Si3Ge2Se5 (Pnma) by ML-DFT-PBEsol => estimated energy gap 0.22 eV
CaHf(BO3)2 (R-3, No. 148), (01-12) surface plane by ML-DFT (r2SCAN) => IP 7.75 eV
In3Ga3SbAsS6 (P2221) by ML-HSE06 with spin-orbit coupling where it matters, over all directions => electron band mass 0.191 mₑ
Ce(001)/Ni2Si(210) stack by ML-r2SCAN+rVV10 (remark: this method failed a lab check) => reversible work per unit area to separate the interface into two free surfaces 3.36 J/m^2
Cu2HgIn2S5 (Cm, No. 8), H_i by ML-hybrid DFT (HSE06) (remark: further charges may be stable) => (+1/0) level relative to the valence band maximum 0.73 eV
HfVS3 (C2/m) by ML-DFT (r2SCAN) => directionally averaged lattice thermal conductivity κ_l at 300 K for a monoisotopic composition (Peierls–Boltzmann equation, r2SCAN) 6.8 W m-1 K-1
CaEuPO4 (Pnma) by ML-DFT (r2SCAN) => electron band mass 0.62 mₑ
Ca6Sb2AsP (P21/c), Sb on As's site by ML-hybrid DFT (HSE06) (remark: further charges may be stable) => (+1/0) level relative to the valence band maximum 0.09 eV
tetragonal Ag2BaGeS4(001)/SiC(100) (F-43m) junction by ML-r2SCAN+rVV10 (remark: this method failed a lab check) => work per unit area to separate the interface into two free surfaces 2.58 J/m^2
fluorite ThO2(110)/α-Ti3SiC2(10-12) junction by ML-r2SCAN+rVV10 (remark: this method failed a lab check) => work per unit area to separate the interface into two free surfaces 1.76 J/m^2
CaSi/ZnO(0001) interface by ML-r2SCAN with HSE06 band edges (remark: this method failed a lab check) => n-type SBH -0.77 eV
CoTa8Se8 (Pnma, No. 62), (010) surface plane by ML-DFT (r2SCAN) => work function φ 4.67 eV
vanadium(II) oxide (Cmcm, No. 63) by ML-DFT (r2SCAN) => average linear thermal expansion coefficient at 300 K 8.1 ppm/°C
Ba12Pd6Sb (Im-3, No. 204) by ML-DFT (r2SCAN) => estimated energy gap 0.00 eV
Ca3In (P63/m, No. 176) by ML-DFT-PBEsol => resistivity ρ at 300 K 62 μΩ cm
monolayer phosphorene on CoSi2(110) by ML-r2SCAN+rVV10 with HSE06 band edges (remark: this method failed a lab check) => n-type SBH 0.58 eV
La5Al2Si6As3 (Pna21, No. 33) by ML-DFT (r2SCAN) => plasma energy ħω_p 2.21 eV
Hf5Ni6 (Cmmm, No. 65) by ML-DFT (r2SCAN) => resistivity ρ at 300 K 35.9 μΩ cm
Ti5Ga3 (I4/mcm, No. 140), (213) surface plane by ML-DFT (r2SCAN) => surface energy σ 1.94 J/m^2
NaNbO3/BaxPb1−xTiO3 (x = 0.5) heterojunction, strained to BiAl0.75Sc0.25O3 (001) by an ML model of a dielectric-dependent hybrid + SOC (remark: this method failed a lab check) => valence band discontinuity ΔE_v (positive if higher in the first layer) -1.34 eV
LiCa2AlSb2Se (P2/m, No. 10) by ML-DFT (r2SCAN) => rigidity modulus 29.8 GPa
amorphous Sr31As14Se55 by ML-r2SCAN with HSE06's shift (remark: a learned potential made the glass; this method failed a lab check) => estimated E_g (Tauc) 2.18 eV
Al0.625Ga0.375As0.625Sb0.375/AlAs1−xSbx (x = 0.875) heterojunction, strained to InP (001) by ML-HSE06 + SOC (remark: this method failed a lab check) => conduction band discontinuity ΔE_c (positive if higher in the second layer) -0.08 eV
BaSr2MgTe2O10 (Pnma, No. 62) by ML-hybrid DFT (HSE06) => estimated energy gap 3.93 eV
CsNdO2 (R-3m, No. 166) by ML-r2SCAN and r2SCAN+rVV10 => high-frequency dielectric constant 3.89
Hf3Cu2Zn7 (P-3m1, No. 164) by ML-DFT (r2SCAN) => plasma energy ħω_p 3.79 eV
Sm3HfNb3Ni3B14 (Fmm2, No. 42) by ML-DFT (r2SCAN) => plasma energy ħω_p 2.82 eV
Tb4SbTe3 (I4/mmm, No. 139), (001) surface plane by ML-r2SCAN+rVV10 => surface energy σ 0.63 J/m^2
Mg2Al2RhAu (Cm, No. 8) by ML-DFT (r2SCAN) => rigidity modulus 44.7 GPa
VNi3/Si(100) interface by ML-r2SCAN with HSE06 band edges (remark: this method failed a lab check) => n-type SBH 0.55 eV
Ba0.5Sr0.5Sn0.25Ge0.75O3/PbHfO3 on SrTiO3(001) by an ML model of a dielectric-dependent hybrid + SOC (remark: this method failed a lab check) => valence band discontinuity ΔE_v (positive if higher in the first layer) -0.84 eV
Au2InAl (P21/m, No. 11) by ML-DFT (r2SCAN) => rigidity modulus 24.5 GPa